cubic Ir(100)/orthorhombic Cr3C2(001) stack, lattice match 2 by ML-r2SCAN+rVV10 → contact potential difference (CPD) 0.92 eV
rhombohedral PtCoO2(11-20)/cubic LiGa(100) stack by ML-r2SCAN+rVV10 → contact potential difference (CPD) 1.24 eV
trigonal Ta2N(11-2-1)/cubic TmTl(111) stack by ML-r2SCAN+rVV10 → contact potential difference (CPD) 0.89 eV
cubic YH2(111)/cubic YbIn(111) stack by ML-r2SCAN+rVV10 → contact potential difference (CPD) -0.89 eV
cubic Al(111)/orthorhombic CoGe2(110) stack by ML-r2SCAN+rVV10 → contact potential difference (CPD) -0.47 eV
monoclinic MoTe2(001)/tetragonal BaNb7O9(001) stack, lattice match 2 by ML-r2SCAN+rVV10 → contact potential difference (CPD) 2.04 eV
P21/c Pd7Se2(001) on I4/mmm TiAl3(001) by ML-r2SCAN+rVV10 → contact potential difference (CPD) 0.60 eV
tetragonal Hf3Si2(100)/cubic ZrIr3(111) stack by ML-r2SCAN+rVV10 → contact potential difference (CPD) -1.31 eV